Estimated by a model fitted to DFT

With ML-estimated HSE06, we obtain for a nearest-neighbor C(Si)–Sn(C) pair in 4H-silicon carbide (remark: shallow levels aren't counted) a (+/0) CTL above the VBM of 0.95 eV.
Calculations on Au on C's site next to Cl on C's site in C (Fd-3m) with surrogate HSE06 (remark: shallow levels aren't counted) yield a (2+/+) CTL below the CBM of 4.14 eV.
With ML-predicted HSE06, we obtain for a nearest-neighbor B(Ge)–Zn(Ge) pair in germanium a pairing energy (Fermi energy at the conduction band edge, positive if bound) of -0.6 eV.
With ML-estimated HSE06, we obtain for a nearest-neighbor Y(Ga)–O(i) pair in β-gallium oxide a pairing energy ((Y(Ga)–O(i))^2- from Y(Ga)^0 + O(i)^2-, positive if bound) of 1.04 eV.
Calculations on Be on Ga's site next to interstitial O in CuAu-I ordered InGaAs2 (P-4m2) (an ordered alloy) with estimated HSE06 yield a pairing energy (Fermi energy at the conduction band edge, positive if bound) of 0.38 eV.
Calculations on a nearest-neighbor Te(Si)–Cu(i) pair in silicon with ML-HSE06 yield a pairing energy ((Te(Si)–Cu(i))^+ from Te(Si)^0 + Cu(i)^+, positive if bound) of 0.59 eV.
Calculations on diffusion of interstitial Mg in aluminum nitride (q = 0) with ML-r2SCAN yield a migration barrier of 1.26 eV.
Calculations on a nearest-neighbor F(O)–Si(Zn) pair in zinc oxide with ML-estimated HSE06 yield a pairing energy ((F(O)–Si(Zn))^3+ from F(O)^+ + Si(Zn)^2+, positive if bound) of -1.35 eV.
Calculations on a nearest-neighbor Cl(O)–Sc(Y) pair in bixbyite yttrium oxide with ML-predicted HSE06 (remark: shallow levels aren't counted) yield a (-/2-) CTL above the VBM of 5.65 eV.
With ML-HSE06, we obtain for a nearest-neighbor Sc(Hf)–Be(i) pair in baddeleyite-type hafnium oxide (remark: shallow levels aren't counted) a (+/-) CTL above the VBM of 4.66 eV.
With ML-estimated HSE06, we obtain for Ga on Hf's site next to Ti on Hf's site in HfSiO4 (I41/amd) a pairing energy ((Ga(Hf)–Ti(Hf))^0 from Ga(Hf)^0 + Ti(Hf)^0, positive if bound) of 0.14 eV.
With ML-estimated HSE06, we obtain for a nearest-neighbor C(Si)–Y(Si) pair in alpha-quartz silica a pairing energy (Fermi energy at the conduction band edge, positive if bound) of 0.75 eV.